* Ti<sub>3</sub>NiMgO<sub>8</sub> (I4/mcm, No. 140): ML-r2SCAN+U minimum lattice thermal conductivity κ<sub>min</sub> 1.9 W/mK
* LaEr3Sc4O12 (Pm): ML-r²SCAN dimensionless Fröhlich hole–phonon coupling constant 4